1. Y$_{2}$SiGe$_{8}$O$_{21}$ (P-1, No. 2): ML-r²SCAN high-frequency dielectric constant 3.65